Properties predicted by machine learning for possibly hypothetical materials (not first-principles results).

[ML-DFT (r2SCAN)] Ag₃Au(SO₄)Te (201) (space group No. 198): ionization energy = 5.95 eV
[ML-DFT (r2SCAN)] CaNi3Rh2 (space group P6/mmm): predicted band gap = 0.00 eV
[ML-DFT (r2SCAN)] SiB₄O₈ (space group No. 31): electronic permittivity by r2SCAN = 2.86
[ML-r2SCAN+rVV10] non-crystalline SiYAlON (18 at.% Si, 9.7 at.% Y, 9.7 at.% Al, 57.6 at.% O and 5 at.% N) (remark: a learned potential made the glass): Young's modulus = 103 GPa
[ML-HSE06+SOC] AlAs₀.₀₆₂₅P₀.₆₈₇₅Sb₀.₂₅/Si heterojunction, strained to ZnSe (001) (remark: this method failed a lab check): hole barrier from the first layer into the second = -0.20 eV
[ML-r2SCAN+rVV10] P42/mnm MgF2(101) on Cmcm Ta3N5(110) (remark: this method failed a lab check): work of separation = 0.91 J/m²
[ML-HSE06+SOC] CdTe₀.₂₅S₀.₇₅/AlSb₀.₅As₀.₅ heterojunction, strained to In₀.₇₅Al₀.₂₅As (001) (remark: this method failed a lab check): electron barrier from the first layer into the second = 0.93 eV
[ML-r2SCAN+rVV10] Si₃Sb₄ (space group No. 63): predicted band gap = 0.00 eV
[ML-r2SCAN+rVV10] tin sesquiselenide (Sn₂Se₃) (space group No. 194): shear modulus = 14.9 GPa
[ML-hybrid DFT (HSE06)] NiP₄O₁₂ (space group No. 15): electronic permittivity = 3.44
[ML-r2SCAN+rVV10 with HSE06 band edges] TiS₂/1L-ZrS₃ (remark: this method failed a lab check): electron barrier = 1.20 eV
[ML-r2SCAN with HSE06 band edges] CuHF (space group No. 148), fluorine vacancy (V_F) (remark: further charges may be stable): transition level above valence band (+1/0) = 1.71 eV